Surrogate-model predictions

We ran ML-predicted r2SCAN+rVV10 on Ti6O(10-10) covered by trinickel silicide (110) and found that its interface separation energy is 5.51 J/m2.
We ran ML-predicted r2SCAN+rVV10 on NiSi3P4(102) covered by copper(100) (remark: this method failed a lab check: work of separation) and found that its interface separation energy is 2.2 J/m2.
When I4/mcm Ta2Si(112) on P-421m BaSe3(100) is calculated with ML-predicted r2SCAN+rVV10 (remark: this method failed a lab check: work of separation), the interface separation energy is 2.54 J/m2.
We ran ML-predicted r2SCAN+rVV10 on Pnma SrRuO3(010) on Fm-3m Ag(100) and found that its interface separation energy is 1.81 J/m2.
When lanthanum hafnate (110) covered by indium tantalate (110) is calculated with ML-predicted r2SCAN+rVV10, the interface separation energy is 1.56 J/m2.
When Fm-3m InTe(100) on P21/m MoTe2(001) is calculated with ML-predicted r2SCAN+rVV10, the interface separation energy is 0.35 J/m2.
We ran ML-predicted r2SCAN+rVV10 on Fm-3m Cu(100) on P63/mmc Re(0001) and found that its interface separation energy is 3.95 J/m2.
We ran ML-predicted r2SCAN+rVV10 on Fm-3m SrSe(100) on P42/mnm NiF2(100) and found that its interface separation energy is 0.53 J/m2.
We ran ML-predicted r2SCAN+rVV10 on gallium phosphate (10-12) covered by copper(110) (remark: this method failed a lab check: work of separation) and found that its interface separation energy is 1.54 J/m2.
When Pnma La2TiO5(100) on Pm-3m KZnF3(110) is calculated with ML-predicted r2SCAN+rVV10, the interface separation energy is 1.59 J/m2.
When strontium sulfide (100) covered by Ta2GaC(0001) is calculated with ML-predicted r2SCAN+rVV10 (remark: this method failed a lab check: work of separation), the interface separation energy is 1.2 J/m2.
When yttrium oxyfluoride (0001) covered by Co2AlSi2(01-11) is calculated with ML-predicted r2SCAN+rVV10 (remark: this method failed a lab check: work of separation), the interface separation energy is 0.54 J/m2.
When Ti2Se(100) covered by lead(100) is calculated with ML-predicted r2SCAN+rVV10, the interface separation energy is 1.94 J/m2.
When Co2MnSi(110) covered by tantalum tetratelluride (110) is calculated with ML-predicted r2SCAN+rVV10, the interface separation energy is 1.58 J/m2.
We ran ML-predicted r2SCAN+rVV10 on PtTe(0001) covered by niobium disilicide (0001) and found that its interface separation energy is 1.39 J/m2.
We ran ML-predicted r2SCAN+rVV10 on strontium cyanamide (01-12) covered by ZrRh3(110) (remark: this method failed a lab check: work of separation) and found that its interface separation energy is 1.7 J/m2.